Calculated results with some random noise added

With approximate HSE06, we obtain for a H atom at an interstitial site beside B substituting for Si in α-quartz SiO2 a binding energy for B_Si(0) + H_i(+1) → B_Si–H_i(+1) of 0.15 eV.